Machine-learning estimates, not calculations

According to ML-estimated hybrid DFT (HSE06), N migration by the vacancy mechanism in YF3 in Pnma (orthorhombic, on F's site, paired with a vacancy of F, charge +1) has a migration barrier of 0.84 eV.
At the surrogate hybrid DFT (HSE06) level, Cd on Si's site next to interstitial Fe in HfSiO4 in I41/amd shows a binding energy (positive if they attract) (Cd_Si(0) + Fe_i(+3) → Cd_Si–Fe_i(+3)) of 1.89 eV.
At the ML-hybrid DFT (HSE06) level, the nitrogen–yttrium complex ($\mathrm{N_{S}}$–$\mathrm{Y_{W}}$) in tungstenite (tungsten disulphide) in P6$_3$/mmc (remark: shallow levels aren't counted) shows a transition level below conduction band (-1/-2) of 0.71 eV.
According to ML-hybrid DFT (HSE06), the iron–germanium complex ($\mathrm{Fe_{Zr}}$–$\mathrm{Ge_{Zr}}$) in monoclinic zirconium oxide has a binding energy (positive if they attract) (Fe_Zr(-2) + Ge_Zr(0) → Fe_Zr–Ge_Zr(-2)) of 0.23 eV.